Estimated by a model fitted to DFT

ML-predicted r2SCAN+rVV10 gives Fe2O3(0001)/K2PtS2(001) a work of separation of 0.99 J/m².

ML-predicted r2SCAN+rVV10 predicts that a film of Sc(0001) on ZrO2-terminated BaZrO3(001) (remark: this method failed a lab check: a work of adhesion's change between two substrates) has a work of separation of 1.83 J/m².

ML-predicted r2SCAN+rVV10 gives HfMo2(100)/SrPd2(100) a work of separation of 4.1 J/m².

ML-predicted r2SCAN+rVV10 gives monoclinic MoO2(010)/AgScO2(0001) (remark: this method failed a lab check: work of separation) a work of separation of 1.02 J/m².

ML-predicted r2SCAN+rVV10 gives Mg2Sn(110)/hexagonal CdS(11-20) a work of separation of 0.65 J/m².

ML-predicted r2SCAN+rVV10 predicts that Cmmm Ta5B6(010) on R-3m Ti8C5(01-15) has a work of separation of 4.5 J/m².

ML-predicted r2SCAN+rVV10 predicts that TaRu(101)/ScPtSb(110) (remark: this method failed a lab check: work of separation) has a work of separation of 3.25 J/m².

ML-predicted r2SCAN+rVV10 gives P63/mmc Al5C3N(0001) on P-3m1 SnSe2(0001) a work of separation of 0.38 J/m².